Estimated by a model fitted to DFT

According to estimated r2SCAN+rVV10, P4/mmm FePt(001) on R3m NiS(02-21) has a work of separation of 3.4 J/m². According to estimated r2SCAN+rVV10, Pd(001) on TiB(210) (FeB structure) (remark: this method has passed no lab check, and failed one on pairs that react) has a work of separation of 4.5 J/m². According to estimated r2SCAN+rVV10, LaH2(111) covered by LaCu2(10-11) has a work of separation of 1.3 J/m². According to estimated r2SCAN+rVV10, rhombohedral LaAlO3(11-20) covered by perovskite CaSnO3(100) has a work of separation of 3.7 J/m². According to estimated r2SCAN+rVV10, InPO4(011) covered by NbB2(11-20) (remark: this method failed a lab check: work of separation) has a work of separation of 1.5 J/m². At the estimated r2SCAN+rVV10 level, Ti3B4(001) covered by Nb2Se(100) shows a work of separation of 2.7 J/m². At the estimated r2SCAN+rVV10 level, MgAl2Se4(0001) covered by K2PdCl6(111) shows a work of separation of 0.2 J/m². At the estimated r2SCAN+rVV10 level, PrMg(111) covered by TiN(100) shows a work of separation of 1.6 J/m². According to estimated r2SCAN+rVV10, CuPd(110) deposited on B-ended TiB2(0001) (remark: this method has passed no lab check, and failed one on pairs that react) has a work of separation of 4.2 J/m². According to estimated r2SCAN+rVV10, Cs2Se3(010) covered by bcc W(110) (remark: this method failed a lab check: work of separation) has a work of separation of 1.9 J/m². According to estimated r2SCAN+rVV10, TaAs2(10-1) covered by Nb5Se4(110) has a work of separation of 1 J/m². At the estimated r2SCAN+rVV10 level, MgB2(10-10) covered by Zr3AlN(021) shows a work of separation of 4.9 J/m². At the estimated r2SCAN+rVV10 level, tetragonal HfO2(101) covered by WSi2(001) (remark: this method failed a lab check: work of separation) shows a work of separation of 1.8 J/m². At the estimated r2SCAN+rVV10 level, Fm-3m Rh(110) on I4/mmm TaNi2(110) shows a work of separation of 5.1 J/m². According to estimated r2SCAN+rVV10, Th2N2Te(103) covered by RbLuSe2(11-20) has a work of separation of 0.8 J/m². At the estimated r2SCAN+rVV10 level, CuGaS2(101) covered by NdScO3(001) shows a work of separation of 1.2 J/m². At the estimated r2SCAN+rVV10 level, AgYTe2(001) covered by GaF3(01-12) shows a work of separation of 1.1 J/m². At the estimated r2SCAN+rVV10 level, Fd-3m C(110) on Fd-3m Gd2Ti2O7(110) shows a work of separation of 1.3 J/m². According to estimated r2SCAN+rVV10, K2S(111) covered by Ru(0001) (remark: this method failed a lab check: work of separation) has a work of separation of 0.6 J/m². At the estimated r2SCAN+rVV10 level, Ge(111) covered by LaOS(110) shows a work of separation of 1 J/m². According to estimated r2SCAN+rVV10, Co(0001) deposited on Ta2C(01−12) (remark: this method has passed no lab check, and failed one on pairs that react) has a work of separation of 4 J/m². According to estimated r2SCAN+rVV10, CaF2(111) covered by LuIr2(111) (remark: this method failed a lab check: work of separation) has a work of separation of 0.9 J/m². At the estimated r2SCAN+rVV10 level, Cmcm LaRh(010) on Fm-3m Li3Sb(100) (remark: this method failed a lab check: work of separation) shows a work of separation of 1.2 J/m². According to estimated r2SCAN+rVV10, Ir(100) covered by ThIr5(0001) has a work of separation of 5.8 J/m². At the estimated r2SCAN+rVV10 level, MgTe2O5(010) covered by InSe(0001) [P63/mmc] shows a work of separation of 0.2 J/m². At the estimated r2SCAN+rVV10 level, Cu(111) covered by Ag(110) shows a work of separation of 2.3 J/m². According to estimated r2SCAN+rVV10, Rh2P(110) covered by Mo5Ge3(110) has a work of separation of 3.2 J/m². According to estimated r2SCAN+rVV10, ScAlN2(110) [wurtzite (10-10)] covered by Mo(110) (remark: this method failed a lab check: work of separation) has a work of separation of 2.5 J/m². At the estimated r2SCAN+rVV10 level, TiN(001) on HfSi(210) (FeB structure) (remark: this method has passed no lab check, and failed one on pairs that react) shows a work of separation of 1.7 J/m². At the estimated r2SCAN+rVV10 level, TiSi(110) covered by In(001) shows a work of separation of 1.7 J/m². According to estimated r2SCAN+rVV10, ZnGa2O4(110) covered by KMgH3(100) has a work of separation of 0.9 J/m². According to estimated r2SCAN+rVV10, Pb(001) deposited on LaPO4(001) (remark: this method failed a lab check: a work of adhesion's change between two substrates) has a work of separation of 0.4 J/m².